Q: What does ML-r2SCAN give for LiPtIrS4 (No. 74)?
A: The atomization energy per atom with SOC is 4.25 eV atom⁻¹.

Task: estimate the ML-r2SCAN result for CdGe3Pd3S5 (Pca21).
Answer: m* (hole polaron) 0.79 m₀

Task: estimate the ML-r2SCAN result for CaBi2ZrO6 (No. 146).
Answer: energy offset between the first and second valence bands 0.118 eV

Q: What does ML-r²SCAN+rVV10 give for K4MgBi2 (No. 166)?
A: The crystal binding energy relative to isolated atoms is 1.98 eV atom⁻¹.